At the ML-r2SCAN+rVV10 level, In₀.₈₄Ga₀.₀₆Zr₀.₀₆P₀.₀₄Ox glass (remark: a learned potential made the glass) shows a mass density (ρ) of 6.53 g/cm3.
At the ML-r2SCAN+rVV10 level, Sn₀.₆₉Al₀.₂₅In₀.₀₆Ox glass (remark: a learned potential made the glass) shows a mass density (ρ) of 5.99 g/cm3.
According to ML-r2SCAN+rVV10, amorphous La54Zr46 oxynitride with 30% N (remark: a learned potential made the glass) has a mass density (ρ) of 5.87 g/cm3.
At the ML-r2SCAN+rVV10 level, Se₀.₄₅S₀.₂₄As₀.₁₆Sb₀.₁₅ glass (remark: a learned potential made the glass) shows a mass density (ρ) of 4.25 g/cm3.
According to ML-r2SCAN+rVV10, Ti₀.₄₂Ba₀.₃₈W₀.₁₁Si₀.₀₉Ox glass (remark: a learned potential made the glass) has a mass density (ρ) of 4.78 g/cm3.
According to ML-r2SCAN+rVV10, Ta₀.₈₁Hf₀.₁Zr₀.₀₉Ox glass (remark: a learned potential made the glass) has a mass density (ρ) of 7.57 g/cm3.
At the ML-r2SCAN+rVV10 level, aluminum silicon oxynitride glass (Al₀.₅₁Si₀.₄₉O₀.₆₉₈N₀.₆₉₈) (remark: a learned potential made the glass) shows a mass density (ρ) of 2.98 g/cm3.
According to ML-r2SCAN+rVV10, S₀.₄₉Sb₀.₄₅As₀.₀₆ glass (remark: a learned potential made the glass) has a mass density (ρ) of 4.40 g/cm3.
According to ML-DFT-r2SCAN, C₀.₅Y₀.₃₃B₀.₁₇ glass (remark: a learned potential made the glass) has a mass density (ρ) of 5.00 g/cm3.
According to ML-r2SCAN+rVV10, silicon zirconium oxynitride glass (Si₀.₉₄Zr₀.₀₆O₁.₇₄₂N₀.₁₇₂) (remark: a learned potential made the glass) has a mass density (ρ) of 2.45 g/cm3.
At the ML-DFT-r2SCAN level, Fe₀.₅₆Si₀.₂₉P₀.₁₅ glass (remark: a learned potential made the glass) shows a mass density (ρ) of 6.24 g/cm3.
According to ML-r2SCAN+rVV10, amorphous Si72Cu28 oxide (remark: a learned potential made the glass) has a mass density (ρ) of 2.74 g/cm3.
At the ML-r2SCAN+rVV10 level, zirconium boron aluminum oxynitride glass (Zr₀.₇₈B₀.₁₂Al₀.₁O₁.₁₀₈N₀.₅₂₁) (remark: a learned potential made the glass) shows a mass density (ρ) of 5.11 g/cm3.
According to ML-r2SCAN+rVV10, amorphous Bi36Ti31W21Te12 oxide (remark: a learned potential made the glass) has a mass density (ρ) of 6.51 g/cm3.
At the ML-DFT-r2SCAN level, Ni₀.₆₆B₀.₃₄ glass (remark: a learned potential made the glass) shows a mass density (ρ) of 7.92 g/cm3.
At the ML-r2SCAN+rVV10 level, amorphous Si82Al13B5 oxide (remark: a learned potential made the glass) shows a mass density (ρ) of 2.24 g/cm3.
At the ML-r2SCAN+rVV10 level, Ga₀.₃₁Ge₀.₃₁Te₀.₂₄Se₀.₁₄ glass (remark: a learned potential made the glass) shows a mass density (ρ) of 5.25 g/cm3.
At the ML-r2SCAN+rVV10 level, boron potassium oxynitride glass (B₀.₅₇K₀.₄₃O₀.₄₂₈N₀.₄₂₈) (remark: a learned potential made the glass) shows a mass density (ρ) of 2.41 g/cm3.
At the ML-r2SCAN+rVV10 level, B₀.₄₁Y₀.₃₄Ta₀.₂₅Ox glass (remark: a learned potential made the glass) shows a mass density (ρ) of 5.21 g/cm3.
At the ML-DFT-r2SCAN level, amorphous Fe55Co21Zr14B10 (remark: a learned potential made the glass) shows a mass density (ρ) of 7.54 g/cm3.
At the ML-r2SCAN+rVV10 level, P₀.₅₉Pb₀.₃₆Si₀.₀₅Ox glass (remark: a learned potential made the glass) shows a mass density (ρ) of 4.94 g/cm3.
At the ML-DFT-r2SCAN level, Zr₀.₅₅Si₀.₄₅ glass (remark: a learned potential made the glass) shows a mass density (ρ) of 5.54 g/cm3.
According to ML-r2SCAN+rVV10, amorphous Ge43Se34Te23 (remark: a learned potential made the glass) has a mass density (ρ) of 4.96 g/cm3.
At the ML-r2SCAN+rVV10 level, amorphous Sn81Zr19 oxide (remark: a learned potential made the glass) shows a mass density (ρ) of 6.33 g/cm3.
At the ML-r2SCAN+rVV10 level, Hf₀.₆₃Ti₀.₂Lu₀.₁₇Ox glass (remark: a learned potential made the glass) shows a mass density (ρ) of 8.46 g/cm3.
At the ML-DFT-r2SCAN level, Fe₀.₇₃B₀.₁₇Si₀.₁ glass (remark: a learned potential made the glass) shows a mass density (ρ) of 7.04 g/cm3.
At the ML-r2SCAN+rVV10 level, amorphous Ge oxynitride with 76% N (remark: a learned potential made the glass) shows a mass density (ρ) of 4.72 g/cm3.
According to ML-r2SCAN+rVV10, Hf₀.₅₃Al₀.₃₉La₀.₀₈Ox glass (remark: a learned potential made the glass) has a mass density (ρ) of 7.19 g/cm3.
At the ML-r2SCAN+rVV10 level, Si₀.₇₇B₀.₁₇Hf₀.₀₆Ox glass (remark: a learned potential made the glass) shows a mass density (ρ) of 2.50 g/cm3.
At the ML-r2SCAN+rVV10 level, Zr₀.₆₁Sc₀.₂₁La₀.₁₈Ox glass (remark: a learned potential made the glass) shows a mass density (ρ) of 5.38 g/cm3.
According to ML-r2SCAN+rVV10, amorphous Ca58Al42 oxide (remark: a learned potential made the glass) has a mass density (ρ) of 2.95 g/cm3.
According to ML-r2SCAN+rVV10, indium gallium zinc oxide glass (Ga/(In+Ga+Zn) = 0.36, Zn/(In+Ga+Zn) = 0.2) (remark: a learned potential made the glass) has a mass density (ρ) of 6.10 g/cm3.